Surrogate-model predictions

[surrogate r2SCAN+rVV10] Fm-3m Rh(110) on Pnnm CrB4(101): work of separation = 4.15 J/m²
[surrogate r2SCAN+rVV10] Ir(111) on top of Ba3V2O8(0001) (remark: this method failed a lab check: work of separation): work of separation = 0.57 J/m²
[surrogate r2SCAN+rVV10] MnGa(001) on top of CdSiAs2(110) (remark: this method failed a lab check: work of separation): work of separation = 2.41 J/m²
[surrogate r2SCAN+rVV10] Au(001)/MnP-type PdSi(011) interface (remark: this method has passed no lab check, and failed one on pairs that react): work of separation = 2.53 J/m²
[surrogate r2SCAN+rVV10] V2AlC(0001) on top of LiAlSi(100) (remark: this method failed a lab check: work of separation): work of separation = 3.66 J/m²
[surrogate r2SCAN+rVV10] K(111) on top of Y4C5(010): work of separation = 0.95 J/m²
[surrogate r2SCAN+rVV10] Fe(110) on top of InP(110) (remark: this method failed a lab check: work of separation): work of separation = 2.48 J/m²
[surrogate r2SCAN+rVV10] MoB2(10-11) on top of Ni3Se2(11-20): work of separation = 4.13 J/m²